Properties predicted by machine learning for possibly hypothetical materials:

ML-r2SCAN+D3 predicts that amorphous Ga$_{20}$Ge$_{39}$Si$_{41}$ (at.%) (remark: a learned potential made the glass) has a formation energy per atom of -0.36 eV per atom.

ML-r2SCAN+rVV10 gives RbLaSe$_{2}$ (0001) with a Zr$_{5}$Ge$_{3}$ (0001) overlayer (remark: this method failed a lab check) an ideal work of separation of 0.60 J/m2.

ML-PBEsol gives the (010) surface plane of monoclinic As$_{3}$CuSn$_{2}$ (Cc, no. 9) a specific surface energy of 0.67 J/m2.

ML-r2SCAN+rVV10 predicts that R-3m TlErS2(0001) on R-3c AlF3(10-14), fit 2 (remark: this method failed a lab check) has an ideal work of separation of 0.22 J/m2.

ML-r2SCAN+rVV10 gives monolayer TiS3 on NbN(100) an unrelaxed work of adhesion of 2.42 J/m2.

ML-r²SCAN gives Na4OCl2 (I4/mmm) an ε$_{s}$ of 8.7.

ML-r²SCAN gives orthorhombic AlMgPt$_{2}$Sr$_{2}$ (Ibam, no. 72) an E$_{f}$ of -0.85 eV per atom.

ML-r²SCAN predicts that orthorhombic Co$_{3}$Th$_{3}$Zn (Cmcm, no. 63) has an estimated electronic band gap of 0.00 eV.